Surrogate-model predictions

crystal	space group	case	method	remark	trap level Et − Ev (-/0) [eV]
monoclinic HfO2	P21/c	As on Hf's site next to interstitial vanadium (V, which isn't a vacancy)	ML-predicted HSE06	shallow levels aren't counted	4.08